Learned estimates of DFT results for materials that may not exist:

When amorphous Se0.64Ge0.27Sb0.09 is calculated with ML-r2SCAN+D3 (remark: a learned potential made the glass), the estimated gap without tail states is 1.69 eV. We ran ML-r²SCAN on amorphous aluminum magnesium strontium oxynitride (Al0.64Mg0.3Sr0.06O0.993N0.218) (remark: a learned potential made the glass) and found that its estimated energy gap including band tails is 2.95 eV. We ran ML-HSE06 on non-crystalline Si₀.₆₄La₀.₂₄Al₀.₁₂O₁.₂₄N₀.₃₉ (remark: a learned potential made the glass) and found that its estimated energy gap including band tails is 4.54 eV. When amorphous Si0.72Al0.18La0.1O1.86 is calculated with ML-r²SCAN (remark: a learned potential made the glass), the estimated energy gap including band tails is 4.41 eV. We ran ML-HSE06 on amorphous As32Si17S5Se46 (remark: a learned potential made the glass) and found that its estimated gap without tail states is 2.42 eV. We ran ML-r2SCAN+D3 on amorphous Ge11Ga14Te75 (remark: a learned potential made the glass) and found that its estimated gap without tail states is 0.94 eV. We ran ML-r²SCAN on amorphous Mg58Si29La13 oxide (remark: a learned potential made the glass) and found that its estimated energy gap including band tails is 4.13 eV. We ran ML-HSE06 on amorphous Ge48Al47La5 oxynitride with 18% N (remark: a learned potential made the glass) and found that its estimated energy gap including band tails is 4.02 eV. We ran ML-HSE06 on amorphous Ga51Si4Se38S7 (remark: a learned potential made the glass) and found that its estimated gap without tail states is 2.39 eV. We ran ML-HSE06 on amorphous aluminum strontium yttrium oxynitride (Al0.82Sr0.1Y0.08O1.344N0.071) (remark: a learned potential made the glass) and found that its estimated energy gap including band tails is 4.59 eV. When amorphous Al0.55Y0.29Ti0.1Si0.06O1.58 is calculated with ML-r²SCAN (remark: a learned potential made the glass), the estimated energy gap including band tails is 3.47 eV. When amorphous Si0.76Y0.15Sr0.09Ox is calculated with ML-HSE06 (remark: a learned potential made the glass), the estimated energy gap including band tails is 5.77 eV. When amorphous Ta42Al30Sb20La8 oxide is calculated with ML-HSE06 (remark: a learned potential made the glass), the estimated energy gap including band tails is 4.79 eV. When amorphous As17Al13Ga11Se47Te12 is calculated with ML-r2SCAN+D3 (remark: a learned potential made the glass), the estimated gap without tail states is 1.59 eV. When amorphous Ga0.69Mg0.12La0.12Al0.07O1.44 is calculated with ML-r²SCAN (remark: a learned potential made the glass), the estimated energy gap including band tails is 3.43 eV. When amorphous Te0.41Se0.28As0.25Sb0.06 is calculated with ML-HSE06 (remark: a learned potential made the glass), the estimated gap without tail states is 1.51 eV. When amorphous As17Ge20Te51Se12 is calculated with ML-r2SCAN+D3 (remark: a learned potential made the glass), the estimated gap without tail states is 1.07 eV. We ran ML-r²SCAN on amorphous silicon lanthanum oxynitride (Si0.88La0.12O1.534N0.271) (remark: a learned potential made the glass) and found that its estimated energy gap including band tails is 3.64 eV. We ran ML-r²SCAN on amorphous Si0.51Y0.34Ta0.15O1.9 (remark: a learned potential made the glass) and found that its estimated energy gap including band tails is 4.19 eV. We ran ML-HSE06 on amorphous Ga0.63Al0.2Mg0.17O1.42 (remark: a learned potential made the glass) and found that its estimated energy gap including band tails is 4.31 eV. When amorphous As0.42Te0.38S0.11Sb0.06Se0.03 is calculated with ML-HSE06 (remark: a learned potential made the glass), the estimated gap without tail states is 1.52 eV. When amorphous S0.46As0.41Ge0.11Ga0.02 is calculated with ML-HSE06 (remark: a learned potential made the glass), the estimated gap without tail states is 2.32 eV. We ran ML-HSE06 on amorphous Se0.52As0.43Al0.05 (remark: a learned potential made the glass) and found that its estimated gap without tail states is 2.14 eV. When amorphous La0.6Si0.4O1.7 is calculated with ML-HSE06 (remark: a learned potential made the glass), the estimated energy gap including band tails is 5.54 eV.